Approximate values from a learned model for possibly hypothetical materials (not simulated directly)

With ML-r2SCAN+rVV10 with HSE06 band edges, we obtain for Fr on the Y site (FrY) in FrYMnSe3 (francium yttrium manganese selenide) [Cmcm] (remark: further charges may be stable) a transition level above valence band (+1/0) of 0.54 eV.
With ML-r²SCAN, we obtain for LaZnAsPd4O7 [P-42m] a phonon-limited resistivity at 300 K of 33.0 μΩ cm.
With ML-r2SCAN+rVV10 with HSE06 band edges, we obtain for the Sc(0001)–MoSSe monolayer (S side down) interface (remark: this method failed a lab check) an electron barrier of 0.64 eV.
With ML-r²SCAN, we obtain for AuRe in contact with amorphous SiO2 (remark: a learned potential made the glass) a unrelaxed work of separation of 0.08 J/m².
With ML-r2SCAN with HSE06 band edges, we obtain for Al incorporated on the Zr sublattice (AlZr) in zirconium silicate [I41/a] (remark: further charges may be stable) a transition level above valence band (0/-1) of 1.18 eV.
Calculations on amorphous Si0.12As0.31Sb0.2Se0.37 with ML-r2SCAN+D3 (remark: a learned potential made the glass) yield a formation energy of -0.09 eV/atom.
With ML-r²SCAN, we obtain for Cu3Co3Se8 (copper cobalt selenide) [R-3m] a plasma frequency of 2.58 eV.
With ML-HSE06, we obtain for Br incorporated on the Se sublattice (BrSe) in Zn11Se10 (zinc selenide) [P-4m2] (remark: further charges may be stable) a transition level above valence band (+1/0) of 2.10 eV.
With ML-r2SCAN+rVV10, we obtain for the (20-1) facet of Y-Pd-Ga compound Y3Pd4Ga7 [C2/m] a work function of 4.18 eV.
Calculations on Sn3Mg7BiLiO16 [P2] with ML-r²SCAN yield a shear modulus of 75 GPa.
Calculations on Au4Cu8Pr3BaK [P42/nnm] with ML-PBEsol+SOC yield a phonon-limited resistivity at 300 K of 31.7 μΩ cm.
With ML-r²SCAN, we obtain for La2Mn2SiNi4Pt [P-3m1] a shear modulus of 40.9 GPa.